Estimated by a model fitted to DFT

Task: estimate the ML-estimated HSE06 result for an interstitial Fe atom immediately neighbouring the Hf-on-O substitution in monoclinic HfO2 (P21/c).
Answer: fixed-charge binding energy (q = +2) 1.38 eV

Task: estimate the ML-predicted HSE06 result for a complex of Cl substituting for C and Zn at a site normally held by Si at nearest-neighbour separation in 4H-SiC (P63mc).
Answer: binding energy for Cl_C(+2) + Zn_Si(-2) → Cl_C–Zn_Si(0) 3.2 eV

Q: What does ML-predicted r2SCAN give for Cu on interstitial sites [0] in Al2O3 (C2/m) (θ-phase)?
A: The long-range migration barrier is 0.1 eV.